Estimates for ideal, clean interfaces

Within estimated r2SCAN+rVV10, P-3m1 SnSe2(0001) on P42/nmc HfO2(001) is found to have a W_sep of 0.3 J/m^2.